formula & symmetry & method & remark & result \\
\hline
amorphous Fe65Ba22Si13 & - & ML-DFT (r2SCAN) & a learned potential made the glass & formation energy E_f 0.05 eV per atom \\
rhombohedral CaAsF6 & No. 148 & ML-DFT (r2SCAN) & - & modulus of elasticity in shear 10.1 GPa \\
amorphous Te32Sb12As7Se49 & - & ML-r2SCAN+D3 & a learned potential made the glass & energy of formation 0.00 eV per atom \\
interface between Be(0001) and N-terminated Ti3AlN(001) (antiperovskite type) & - & ML-r2SCAN+rVV10 & this method failed a lab check & work of separation 2.68 J/m2 \\
triclinic C20H15FN2O2 & No. 2 & ML-r2SCAN+rVV10 & - & electron effective mass 7.4 m0 \\
P4/nmm TmOI(001)/P-3m1 Nd2O2Se(0001) & - & ML-r2SCAN+rVV10 with HSE06 band edges & 4f levels left out & valence band offset of the film with respect to the substrate -2.07 eV \\
rhombohedral Rb3CeAc3O8 & No. 166 & ML-DFT (r2SCAN) & - & hole effective mass 2.39 m0 \\
tetragonal TiCoGe & No. 129 & ML-DFT (r2SCAN) & - & bulk elastic modulus 159 GPa \\
monoclinic H8C13I2O & No. 12 & ML-r2SCAN+rVV10 & - & bulk elastic modulus 13.0 GPa \\
Fm-3m Pt(110) on P4/mmm TlAlF4(001) & - & ML-r2SCAN+rVV10 with HSE06 band edges & this method failed a lab check & φBn 2.49 eV \\
C6H16Cl2GeP2 & I4 & ML-r2SCAN+rVV10 & - & electron effective mass 1.56 m0 \\
W5Si3/GaAs(001) & - & ML-DFT (r2SCAN) & - & γ_int 1.60 J/m2 \\